Output of a DFT surrogate for materials that may not exist.

[ML-r2SCAN] Sc3LuAs (Pm-3m): mean linear thermal expansion at 300 K = 11.4 ppm/K
[ML-r2SCAN] Ti10VSb5 (I422), (101) surface plane: work function = 3.83 eV
[ML-r2SCAN] Ra2Pd2Cu (C2/c): energy of formation = -0.36 eV/atom
[ML-r2SCAN] ScNbSn (I4/mmm), (112) surface plane: work function = 4.13 eV